Estimated by a model fitted to DFT

estimated r2SCAN+rVV10 gives the hexagonal Ru2B3 (10-12)/rhombohedral PdCoO2 (01-15) interface a separation work of 4.36 J m⁻².

estimated r2SCAN+rVV10 gives the fluorite-type nickel disilicide (111)/cubic ruthenium aluminide (100) interface a separation work of 5.41 J m⁻².

estimated r2SCAN+rVV10 predicts that calcium (001) bonded to lithium oxide (111) (antifluorite structure) (remark: this method failed a lab check: a work of adhesion's change between two substrates) has an ideal work of separation (W_sep) of 0.42 J m⁻².

estimated r2SCAN+rVV10 gives the cubic trimolybdenum silicide (111)/hexagonal Hf3Al3C5 (0001) interface a separation work of 3.8 J m⁻².

estimated r2SCAN+rVV10 predicts that the orthorhombic V3B4 (001)/hexagonal Ti2AlC (0001) interface has a separation work of 4.43 J m⁻².

estimated r2SCAN+rVV10 gives the tetragonal silver indium selenide (101)/rhombohedral copper indium oxide (01-12) interface a separation work of 0.66 J m⁻².

estimated r2SCAN+rVV10 gives Fm-3m Pt(100) on P-6m2 WC(10-11) a separation work of 5.45 J m⁻².

estimated r2SCAN+rVV10 predicts that Pm-3m ThRh3(111) on Im-3m Na(100) has a separation work of 1.35 J m⁻².

estimated r2SCAN+rVV10 gives nickel (001) bonded to palladium monosilicide (111) (MnP structure) (remark: this method has passed no lab check, and failed one on pairs that react) an ideal work of separation (W_sep) of 4.17 J m⁻².

estimated r2SCAN+rVV10 gives the layered lithium niobite (0001)/cubic titanium nickel tin (110) interface a separation work of 0.95 J m⁻².

estimated r2SCAN+rVV10 gives P63/mmc TaS2(0001) on R-3c AlF3(0001) (remark: this method failed a lab check: work of separation) a separation work of 0.16 J m⁻².

estimated r2SCAN+rVV10 predicts that the hexagonal tungsten mononitride (10-12)/tetragonal Ti5Si4 (100) interface has a separation work of 4.49 J m⁻².

estimated r2SCAN+rVV10 predicts that the tetragonal niobium phosphide (001)/tetragonal molybdenum disilicide (110) interface has a separation work of 4.63 J m⁻².

estimated r2SCAN+rVV10 gives P4/mmm TiAl(101) on P4/nmm Ta2Se(001) a separation work of 1.19 J m⁻².

estimated r2SCAN+rVV10 gives the hexagonal Ti3Se4 (10-10)/silica (100) (P41212) interface (remark: this method failed a lab check: work of separation) a separation work of 1.74 J m⁻².

estimated r2SCAN+rVV10 predicts that the CsCl-type NdHg (111)/WC-type molybdenum phosphide (0001) interface has a separation work of 3.35 J m⁻².